ML estimates (not calculations):

compound, symmetry, case, theory, remark, transition level above valence band (+1/0) [eV]
Ag12SnTe7, R-3, interstitial H, ML-HSE06 hybrid DFT, further charges may be stable, 0.50
Cd4Mg4Ca2Te5Se5, No. 19, Sc atom occupying a Ca lattice site, ML-HSE06 hybrid DFT, further charges may be stable, 1.90
Ga2MgGeN4, No. 121, P atom occupying a Ge lattice site, ML-r2SCAN with HSE06 band edges, further charges may be stable, 3.43
Zn2NF, No. 141, N interstitial, ML-r2SCAN with HSE06 band edges, further charges may be stable, 1.42
Cd3S2Cl2, No. 199, S on the Cd site, ML-HSE06 hybrid DFT, further charges may be stable, 1.22
Ga2MgO4, No. 74, N atom occupying an O lattice site, ML-r2SCAN with HSE06 band edges, further charges may be stable, 1.28
ScLa5N6, No. 12, interstitial H atom, ML-r2SCAN with HSE06 band edges, further charges may be stable, 0.90
ordered Sn0.5Ge0.5O2, No. 65, Cl atom occupying an O lattice site, ML-r2SCAN with HSE06 band edges, further charges may be stable, 2.94
HeSc2Hf3N6, No. 12, Nb atom occupying a Hf lattice site, ML-HSE06 hybrid DFT, further charges may be stable, 1.60
CuSrSF, No. 129, interstitial H atom, ML-r2SCAN with HSE06 band edges, further charges may be stable, 1.25
SnCd2GeP4, No. 82, Sn vacancy, ML-HSE06 hybrid DFT, further charges may be stable, 0.50
Ra4Sr4Si10SnN20, No. 9, N vacancy, ML-HSE06 hybrid DFT, further charges may be stable, 2.90
ScSiSe3, No. 148, F atom occupying a Se lattice site, ML-r2SCAN+rVV10 with HSE06 band edges, further charges may be stable, 1.73
Ag2CuAsO4, P1, Co on Cu's site, ML-r2SCAN with HSE06 band edges, further charges may be stable, 0.95
RbAsS3, No. 4, S vacancy, ML-r2SCAN+rVV10 with HSE06 band edges, further charges may be stable, 0.46
HgCu2GeSeS3, No. 8, Sb atom occupying a Ge lattice site, ML-HSE06 hybrid DFT, further charges may be stable, 0.87